ML-r2SCAN with hybrid band edges predicts that amorphous Hf2Sc2O7 on 4H-SiC (remark: a learned potential made the glass; this method failed a lab check) has a conduction-edge offset (barrier for electrons) of 0.7 eV.
ML-r2SCAN with hybrid band edges predicts that a 4H-SiC channel with an amorphous Al0.7Tb0.3O0.91N0.39 dielectric (remark: a learned potential made the glass; this method failed a lab check; 4f levels left out) has a conduction-edge offset (barrier for electrons) of 0.5 eV.
ML-r2SCAN with hybrid band edges predicts that a GaN channel with an amorphous Al0.7Si0.3N1.1 dielectric (remark: a learned potential made the glass; this method failed a lab check) has a conduction-edge offset (barrier for electrons) of 1.4 eV.
ML-r2SCAN with hybrid band edges predicts that a 4H-SiC channel with an amorphous HfSrO3 dielectric (remark: a learned potential made the glass; this method failed a lab check) has a conduction-edge offset (barrier for electrons) of 0.2 eV.